Calculated results with some random noise added

{"compound": "polar orthorhombic HfO2", "system": "V_O vacancy beside an Y_Hf substitution", "method": "approximate HSE06", "binding energy for Y_Hf(-1) + v_O(0) → Y_Hf–v_O(-1) [eV]": 0.25}
{"compound": "zinc-blende GaAs", "system": "B-on-Ga substitution with H at an interstitial site as its nearest neighbour", "method": "approximate HSE06", "energy released by the reaction B_Ga(0) + H_i(-1) → B_Ga–H_i(-1) [eV]": 0.55}
{"compound": "low quartz (SiO2)", "system": "single Hf atom replacing Si in the first coordination shell of the K_i defect", "method": "approximate HSE06", "remark": "the host may rearrange around Hf_Si–K_i(0)", "neutral complex dissociation energy [eV]": 1.06}
{"compound": "zinc-blende ZnSe", "space_group": "F-43m", "system": "complex of indium on the zinc site and a V_Zn vacancy", "method": "approximate HSE06", "binding energy (positive if they attract) (between neutral defects) [eV]": 2.33}
{"compound": "diamond cubic Si", "space_group": "Fd-3m", "system": "interstitial Fe beside an Al atom occupying a Si site", "method": "approximate HSE06", "binding energy (positive if they attract) (Al_Si(-1) + Fe_i(+1) + h⁺ → Al_Si–Fe_i(+1)) [eV]": 1.21}
{"compound": "wurtzite GaN", "space_group": "P63mc", "system": "P at a N site beside a Ca_Ga substitution", "method": "approximate HSE06", "remark": "Ca_Ga–P_N can rearrange into a lower defect", "neutral complex dissociation energy [eV]": 0.16}
{"compound": "HfZrO4", "space_group": "Pc", "system": "complex of Ti substituting for Hf and a H atom at an interstitial site, an ordered alloy", "method": "approximate HSE06", "binding energy (positive if they attract) (Ti_Hf(0) + H_i(+1) → Ti_Hf–H_i(+1)) [eV]": 0.17}
{"compound": "α-Al2O3", "space_group": "R-3c", "system": "Mg in place of one Al atom paired with interstitial Cu", "method": "approximate HSE06", "remark": "Mg_Al–Cu_i can rearrange into a lower defect", "binding energy associated with Mg_Al(-1) + Cu_i(+2) → Mg_Al–Cu_i(+1) [eV]": 1.12}